Estimates for ideal, clean interfaces

Formula, Theory, Remark, Work of separation [J m-2]
LuNbO4 (010)/Bi2Se3 (0001) interface, surrogate r2SCAN+rVV10, -, 0.26
CoGa3 (100)/YIr2 (111) interface, surrogate r2SCAN+rVV10, -, 3.88
YGe3 (010)/PtGe2 (110) interface, surrogate r2SCAN+rVV10, -, 2.34
TaRu (101)/MgB4 (101) interface, surrogate r2SCAN+rVV10, this method failed a lab check: work of separation, 2.99
Al (111)/TiAl (101) interface, surrogate r2SCAN+rVV10, -, 3.21
F-43m LiZnN(110) on Pm-3m BaZrO3(110), surrogate r2SCAN+rVV10, -, 1.47
KH (100)/LaCuO2 (01-12) interface, surrogate r2SCAN+rVV10, -, 0.6
Pb (100)/TiGe2 (111) interface, surrogate r2SCAN+rVV10, -, 0.98
B (10-11)/SeO2 (100) interface, surrogate r2SCAN+rVV10, -, 2.92
ScGe2 (001)/TlAgTe (100) interface, surrogate r2SCAN+rVV10, this method failed a lab check: work of separation, 0.82
Fm-3m Ni(100) on Fd-3m Bi2Ir2O7(111), surrogate r2SCAN+rVV10, -, 2.69
NiAs (10-11)/Pd2B (101) interface, surrogate r2SCAN+rVV10, -, 2.7
FePt (100)/CaTiO3 (010) interface, surrogate r2SCAN+rVV10, this method failed a lab check: work of separation, 2.25
PrPt2 (100)/NbGa3 (101) interface, surrogate r2SCAN+rVV10, -, 3.11
Rh2P (110)/CoGa (110) interface, surrogate r2SCAN+rVV10, -, 3.67
Fm-3m Ir(110) on I4/mmm NbGa3(101), surrogate r2SCAN+rVV10, -, 4.7
ThNi2 (10-10)/Au (110) interface, surrogate r2SCAN+rVV10, -, 3.75
BaTe3 (100)/AgAuF4 (112) interface, surrogate r2SCAN+rVV10, -, 1.05
Ti3InN (100)/MnIr (110) interface, surrogate r2SCAN+rVV10, -, 4.21
Li2PdO2 (001)/SeO2 (100) interface, surrogate r2SCAN+rVV10, -, 0.63
TiAl (101)/YSe (100) interface, surrogate r2SCAN+rVV10, -, 1.62
P4/mmm TaRu(111) on P-4m2 InGaP2(100) [zincblende (110)], surrogate r2SCAN+rVV10, this method failed a lab check: work of separation, 2.85
Al (111)/In4Sn3O12 (001) interface, surrogate r2SCAN+rVV10, this method failed a lab check: work of separation, 2.44
TiIr3 (110)/ZnSnP2 (110) interface, surrogate r2SCAN+rVV10, this method failed a lab check: work of separation, 3.93
LaCd (100)/TaP (001) interface, surrogate r2SCAN+rVV10, -, 2.94
SrGa4 (101)/BaAgP (10-12) interface, surrogate r2SCAN+rVV10, this method failed a lab check: work of separation, 1.64
TiSi2 (111) [Fddd]/SiTe2 (01-11) interface, surrogate r2SCAN+rVV10, -, 1.14
Pnnm PtGe2(110) on P-3m1 TiSe2(0001), surrogate r2SCAN+rVV10, -, 0.45
TiSb2 (112)/SnS2 (0001) interface, surrogate r2SCAN+rVV10, this method failed a lab check: work of separation, 0.61
TiN(001) on B-ended Mo2B(001) (CuAl2 structure), surrogate r2SCAN+rVV10, "this method has passed no lab check, and failed one on pairs that react", 2.23
In (001)/Cu (110) interface, surrogate r2SCAN+rVV10, -, 2.26
BaBr2 (001)/cubic CdS (111)A interface, surrogate r2SCAN+rVV10, -, 0.47